Task: estimate the ML-r²SCAN result for Fe<sub>3</sub>Ni<sub>2</sub>Si<sub>3</sub> (P6<sub>3</sub>/mcm).
Answer: largest atomic moment 2.4 μB

Task: estimate the ML-r²SCAN result for Ga3Ge2Si4 (Immm).
Answer: cohesive energy 3.8 eV/atom

Q: What does ML-r²SCAN+rVV10 give for MgCr2Te4 (Fd-3m)?
A: The formation energy with spin-orbit coupling is -0.6 eV/atom.

Task: estimate the ML-r²SCAN+rVV10 result for amorphous Si<sub>29.3</sub>Y<sub>8.2</sub>La<sub>3.7</sub>O<sub>23.5</sub>N<sub>35.3</sub> (remark: a learned potential made the glass).
Answer: mean bond length 2.00 Å